Please note that all values here are machine-learned estimates of the indicated method's results, not actual calculations or measurements. Some random noise has been added.

Next is Nb in an interstitial position adjacent to a Na substitutional on Y (Nb(i)–Na(Y)) in cubic Y2O3, where estimated HSE06 puts the association energy for neutral pair from neutral constituents (isolated defects minus complex) at 6.5 eV.
Next is the ($\mathrm{Br_{N}}$–$\mathrm{Sn_{B}}$) defect complex in h-boron nitride, where estimated HSE06 puts the E$_{bind}$ (> 0 is attractive) for neutral pair from neutral constituents at about 5.10 eV.
We report the estimated HSE06 binding energy Eb (> 0 is attractive) for neutral defects for the V(O)–Cu(i) center in beta-Ga2O3 as 1.8 eV.
Estimated complex binding energy (> 0 is attractive) for neutral pair from neutral constituents for the Li interstitial neighboring the Pd interstitial in anatase (titanium(IV) oxide) (estimated HSE06): about 0.5 eV.
What does estimated HSE06 give for the pairing energy for neutral pair from neutral constituents (energy cost of separating the pair) of a complex of an arsenic substitutional on nitrogen and an arsenic substitutional on nitrogen in wurtzite aluminum nitride (P6_3mc)? about 0.22 eV.
The predicted binding energy for neutral pair from neutral constituents (positive if bound) for a Coᵢ-Sᵢ pair in rock-salt MgO, using estimated HSE06, is about 5.58 eV.
In this work, the binding energy of the complex (energy cost of separating the pair) for neutral pair from neutral constituents for Bi on S's site next to interstitial Au in 2H-WS2 (P63/mmc) at the estimated HSE06 level is 0.7 eV.
